Surrogate-model predictions

formula, symmetry, system, theory, result
romarchite (SnO), -, Cd replacing Sn adjacent to Li replacing Sn, surrogate HSE06, association energy (positive means attraction) for Cd_Sn[0] + Li_Sn[-] ⇌ (Cd_Sn-Li_Sn)[-] 0.16 eV
β-Si₃N₄, "P6₃/m, hexagonal", Ta replacing Si adjacent to a Li interstitial defect, surrogate HSE06, association energy (positive means attraction) for Ta_Si[-] + Liᵢ[+] ⇌ (Ta_Si-Liᵢ)[0] 1.54 eV
monoclinic HfO₂, -, Nb replacing Hf adjacent to a Be interstitial defect, surrogate HSE06, association energy (positive means attraction) for Fermi energy at the conduction band edge 0.14 eV
diamond-cubic Ge, "Fd-3m, cubic", substitutional Lu impurity adjacent to a substitutional S impurity, ML-predicted HSE06, association energy (positive means attraction) for Fermi energy at the valence band edge 1.53 eV
BN, F-43m, Ca on B's site next to N on B's site, surrogate HSE06, association energy (positive means attraction) for Ca_B[-] + N_B[2+] ⇌ (Ca_B-N_B)[+] 2.94 eV
bixbyite In2O3, Ia-3, Ga on In's site next to Y on In's site, ML-HSE06, association energy (positive means attraction) for Fermi level at the host's own trapped hole's level 0.15 eV
wurtzite ZnO, P63mc, Ag on Zn's site next to interstitial F, surrogate HSE06, association energy (positive means attraction) for Fermi energy at the valence band edge 0.23 eV
C, "Fd-3m, cubic", substitutional Al impurity adjacent to a substitutional Ga impurity, estimated HSE06, association energy (positive means attraction) for Fermi energy at the valence band edge 3.51 eV